# Properties predicted by machine learning

[ML-DFT-r2SCAN] TbGa₄Al₈ in #139: G = 24.2 GPa
[ML-DFT-HSE06] CaFeBr₄ in #107, (112)-oriented surface, from the bulk band edges: E_vac − E_VBM = 6.98 eV
[ML-DFT-r2SCAN] Ti₄MoCo₃ in #123: B0 = 162 GPa
[ML-DFT-r2SCAN] ReFeNi2 in P-1: average linear thermal expansion coefficient at room temperature = 9.3 ppm/°C
[ML-r2SCAN with HSE06 band edges] PdTe/AlN(101̄0) stack (remark: this method failed a lab check): n-SBH = 3.10 eV
[ML-DFT-r2SCAN] YPt₃/BAs(001) stack: interfacial energy per unit area (γ_int) = 0.40 J/m²
[ML-r2SCAN+rVV10] TlIn₂Cl₇ in #65: enthalpy of formation = -1.38 eV/atom
[ML-DFT-PBEsol] Cr₂ZnN in #194: bulk resistivity at room temperature = 90 micro-ohm cm
[ML-DFT-HSE06] Na₂TiF₆ in #150, (101̄0)-oriented surface, from the bulk band edges: E_vac − E_VBM = 10.65 eV
[ML-DFT-r2SCAN] CaP₂ in #12: isotope-pure κph at room temperature, averaged over directions (BTE, r2SCAN) = 3.8 W/(m K)
[ML-r2SCAN+rVV10] monoclinic Ta₂O₅(111) deposited on rhombohedral RbSmO₂(0001) (remark: this method failed a lab check): work of separation = 0.38 J/m²
[ML-DFT-r2SCAN] Mg₁₆Pt₉ in #216, (210)-oriented surface: surface energy per unit area = 1.16 J/m²
[an ML model of a dielectric-dependent hybrid + SOC] Ba₀.₅Pb₀.₅Hf₀.₅Ti₀.₅O₃/Ba₀.₅Sr₀.₅HfO₃, strained to SrHf₀.₇₅Ti₀.₂₅O₃ (001) (remark: this method failed a lab check): conduction-band offset (second layer minus the first layer) = 1.52 eV
[ML-HSE06 + SOC] Al₀.₆₈₇₅Ga₀.₃₁₂₅As₀.₅₆₂₅P₀.₄₃₇₅/GaP, strained to GaP (001) (remark: this method failed a lab check): conduction-band offset (second layer minus the first layer) = 0.39 eV
[ML-r2SCAN with HSE06 band edges] HfPt₃/β-Ga₂O₃(001) stack (remark: this method failed a lab check): n-SBH = 0.46 eV
[ML-DFT-r2SCAN] ZrP₂B₆ in #191, (112̄6)-oriented surface: work function φ = 4.47 eV
[ML-r2SCAN+rVV10] Sr(111) on top of orthorhombic perovskite-structured CaTiO₃(001) (remark: this method failed a lab check): work of separation = 1.42 J/m²
[ML-r2SCAN+rVV10 with HSE06 band edges] orthorhombic WO₃(100) with an orthorhombic YGe₃(021) overlayer (remark: this method failed a lab check): n-SBH = -0.15 eV
[ML-r2SCAN+rVV10] amorphous 49.3Al₂O₃-50.7TiO₂ (mol%) (remark: a learned potential made the glass): energy of formation ΔEf = -3.25 eV/atom
[ML-r2SCAN+rVV10] Mn4Sb2S7 in P-1: effective mass of electrons = 0.93 mₑ
[ML-DFT-r2SCAN] LaAuAl₄ in #63: enthalpy of formation = -0.52 eV/atom
[ML-r2SCAN+rVV10 with HSE06 band edges] Rb2PaUSe6 in Fm-3m, N on Se's site, in the growth that favours it most (remark: further charges may be stable): formation energy with the Fermi level at midgap = 2.12 eV
[ML-r2SCAN with HSE06 band edges] Rb₂TlInF₆ in #225, Zn-on-In substitution (Zn_In), in the growth regime where the defect forms most readily (remark: further charges may be stable): formation energy with the Fermi level at midgap = -0.51 eV
[ML-DFT-r2SCAN] LaNi₆In₆ in #65, (131)-oriented surface: work function φ = 4.00 eV